Predictions of a model fitted to DFT for possibly hypothetical materials (not calculations).

orthorhombic (H3O)LiSO4 (011) (Pmmn), from the bulk band edges
functional: ML-HSE06
ionisation energy: 8.80 eV

orthorhombic Li2CdCl4 (010) (Pnma), from the bulk band edges
functional: ML-HSE06
ionisation energy: 8.47 eV

BaSbF5 (Pbcm), (010) surface, from the bulk band edges
functional: ML-HSE06
ionisation energy: 7.78 eV

monoclinic Cs4GaSnH12O12 (010) (P2_1/c), from the bulk band edges
functional: ML-HSE06
ionisation energy: 5.93 eV